At the ML-r2SCAN with HSE06 band edges level, an oxygen-on-fluorine substitution in AlF$_3$ (P4/nmm, no. 129) (at the allowed chemical potentials that minimize its formation energy) (remark: further charges may be stable) shows a charge-state +2 formation energy (E$_F$ at the VB maximum) of -0.13 eV. At the ML-r²SCAN level, AcCrGeO5 (Pbam) shows an energy span of the magnon dispersion of 31 meV. According to ML-r²SCAN, YP$_2$Nb$_2$ (P4/mbm, no. 127) has an ε$_2$ at 2 eV excluding the intraband (Drude) term of 20.8. According to ML-r²SCAN, PtPd$_2$Zr (I4/mmm, no. 139) has an intensity reflection coefficient at 450 nm of 58.3 %. According to ML-r²SCAN, GaFeSi (Pmmm, no. 47) has a product of resistivity and mean free path of 20.5 ×10⁻¹⁶ Ω m². According to ML-r²SCAN, Cr$_2$TaSi$_6$ (C222, no. 21) has a v$_t$ of 4.96 km s⁻¹. According to ML-r2SCAN+rVV10, La$_6$As$_2$P$_3$Se (C2/m, no. 12) has an ε$_2$ at 1.25 eV excluding the intraband (Drude) term of 1.01. According to ML-DD-RSH-CAM, a sulfur vacancy defect in Ga$_2$Y$_2$Te$_3$S (C2, no. 5) (remark: further charges may be stable) has a (0/-) acceptor level below the conduction band of 0.25 eV. According to ML-r²SCAN, RhCoGa$_6$Er$_4$ (R$\bar{3}$m, no. 166) has a Pugh's ductility index (B/G) of 1.65. At the ML-r²SCAN level, Ru$_2$LaGa$_3$ (C2/m, no. 12) shows a minimum unscreened plasma frequency of 1.98 eV. At the ML-r2SCAN+rVV10 level, MnCu$_2$Te$_3$ (P3m1, no. 156) shows an rms electron group velocity at E$_F$ of 4.64 ×10⁵ m/s. According to ML-r²SCAN, NiVNb$_2$ (P4$_2$/mmc, no. 131) has a SOC-corrected cohesive energy of 5.59 eV/atom.